Estimates, from a fitted model

# ML-estimated melting point [K]; ML-estimated formation enthalpy [eV/atom]; ML-estimated average atomic volume [Å³]; ML-estimated polycrystalline bulk modulus [gigapascals]; ML-estimated total thermal conductivity [W/(m K)]
DyPd2Sb2 = 1530, -0.86, 21.0, 90, 16
HClO₃ (P2₁3) = 277, -0.29, 12.82, 14, 1.6
Au₂BiCs₅Br₈Cl₆ = 659, -1.26, 34.5, 12, 0.29
NbVRe = 2438, -0.22, 15.49, 260, 47
tungsten(VI) iodide = 566, -0.14, 37.6, 12, 0.9
InZnTm = 1377, -0.51, 21.9, 71, 24
rhodium tribromide = 730, -0.59, 25.5, 24, 2.0
Ta₇Co₆ = 1992, -0.23, 14.27, 240, 9
Mg₃BaF₈ = 1287, -3.96, 12.71, 69, 2.9
KYbTe2 (I-42d) = 1335, -1.48, 34.3, 32, 1.3
CoCu₃ (Fm3̄m) = 1222, 0.08, 11.63, 150, 90
Ba₂Al = 880, -0.15, 43.1, 17, 1.6
SnRb₂H₆ = 580, -0.14, 17.76, 11, 1.5
Ga₃Zr₅ = 1932, -0.59, 20.2, 110, 5.2
CsB₆ = 2169, -0.13, 11.55, 130, 31
Pd4C = 1382, 0.04, 13.02, 180, 27
Ni₂GaEuP₃ = 1394, -0.82, 16.61, 90, 10
LaSi₄ = 1408, -0.36, 19.89, 90, 20
Sc₄GeS₃ = 2361, -1.86, 18.50, 90, 25
C6S4Te2 = 549, 0.44, 22.1, 12, 3.0
Rb₂SeI₆ = 686, -0.72, 41.1, 14, 0.46
Be13Y = 1881, -0.18, 9.54, 110, 59
CeTeO₂ = 1924, -2.76, 18.57, 90, 3.3
BiTaCa₂O₆ = 1965, -2.77, 13.70, 120, 1.4